Estimates from a network trained on simulations:

Ac2O3 (C2/m), (201) surface by ML-DFT-PBEsol → VBM depth below vacuum 4.74 eV